Rough figures, taken from calculations and perturbed at random

alpha-SnO [P4/nmm], defect pair of a gallium substitutional on tin and an oxygen vacancy defect
functional: approximate HSE06 hybrid DFT
binding energy (energy released on pairing) for (Ga(Sn)–Vac(O))^{+} formed from Ga(Sn)^{-} + Vac(O)^{2+}: 0.35 eV

HfO2 [Pca21], oxygen divacancy
functional: approximate HSE06 hybrid DFT
binding energy (energy released on pairing) for (Vac(O)–Vac(O))^{2+} formed from Vac(O)^{+} + Vac(O)^{+}: 0.12 eV